ML estimates (not first-principles results)

compound	method	remark	estimated Tauc gap [eV]
melt-quenched amorphous Ge₃₃Sb₈Te₂₅Se₃₄	ML-r2SCAN with HSE06's shift	a learned potential made the glass; this method failed a lab check	0.83
melt-quenched amorphous (SiO₂)₀.₇₀₂(La₂O₃)₀.₁₇(ZrO₂)₀.₁₂₉	ML-r2SCAN with HSE06's shift	a learned potential made the glass; this method failed a lab check	6.05
amorphous In65Co31Y4 oxynitride with 42% N	ML-r2SCAN with HSE06's shift	a learned potential made the glass; this method failed a lab check	2.03
melt-quenched amorphous Ga₂₇Ge₃₆As₁₂Se₂₅	ML-r2SCAN with HSE06's shift	a learned potential made the glass; this method failed a lab check	0.79
amorphous Ge25Sb11S64	ML-r2SCAN with HSE06's shift	a learned potential made the glass; this method failed a lab check	2.27
amorphous Hf69B31 oxynitride with 16% N	ML-r2SCAN with HSE06's shift	a learned potential made the glass; this method failed a lab check	4.40
melt-quenched amorphous (HfO₂)₀.₅₁₇(SiO₂)₀.₃₃₃(Al₂O₃)₀.₁₄₉	ML-r2SCAN with HSE06's shift	a learned potential made the glass; this method failed a lab check	5.89
amorphous Si61Al29B10 oxide	ML-r2SCAN with HSE06's shift	a learned potential made the glass; this method failed a lab check	6.81